Estimates, from a fitted model

# ML-estimated forbidden gap [electron volts]; ML-estimated shear modulus [GPa]
CdS0.02Se0.98: 1.73, 15.6
Si0.9Ge0.1C: 2.86, 188
Sm4S3Ge2O7: 3.19, 53
LaPdTaO6 (P312): 2.19, 54
CsSmPdO3: 1.63, 41.1
LaTl2P2S7: 2.79, 14.4
Sr2MnSi0.06Ge1.94S6O (P-421m): 3.23, 20.3
K2Re3H3Lu3Se4O6: 2.23, 23.4
In0.8Ga0.3As0.2P0.7: 1.33, 35.3
OsO1.96Se0.04: 0.73, 105
Tl2Cu2GeS4: 1.80, 19.7
SnNF: 2.63, 68
InSn2I7: 2.06, 7.7
SmLu2IO4: 4.47, 38.9
Cr0.02In0.98Se (R3m): 1.27, 14.4
NaSrAsS4: 2.84, 13.5